Estimates, from a fitted model

# ML-estimated highest phonon frequency [cm⁻¹]; ML-estimated Debye temperature [kelvin]; ML-estimated formation enthalpy [eV/at.]; ML-estimated shear modulus [GPa]
TiLiNO (space group R-3m): 780 640 -2.2 79
ScSb0.08As0.92: 260 370 -1.4 55
Cs4GeO4: 690 160 -1.9 9.6
Ba10Ta4WNiO24: 850 340 -3.1 54
Ge0.7Sn0.3: 270 290 0.03 36.4
ZnBr: 270 160 -1.0 9.5
HAuC2N2: 3400 170 0.36 7.6
MnRbS3 (space group C2/m): 440 210 -0.9 12.6